Estimated by a model fitted to DFT

{"compound": "α-Al2O3", "system": "nearest-neighbor pair of substitutional Mn on the Al sublattice and Be replacing an Al atom", "method": "estimated HSE06", "remark": "shallow levels aren't counted", "-1/-2 level, VBM-referenced [eV]": 4.14}